# ML estimates for possibly hypothetical materials

| Crystal | Space group | Theory | Remark | Result |
|---|---|---|---|---|
| InP/AlAs1−xPx (x = 0.5) heterojunction, coherently strained to (001)-oriented InP | - | ML-HSE06+SOC | this method failed a lab check | electron barrier from the first layer into the second 0.12 eV |
| Rb2CuCl5 | #107 | ML-r²SCAN+rVV10 | - | electron effective mass 4.3 m_e |
| Ra4Gd3LuO10 | P4/n | ML-HSE | - | electronic permittivity 3.90 |
| Al2FeAu3F18 | P-1 | ML-r²SCAN+rVV10 | - | predicted band gap 1.74 eV |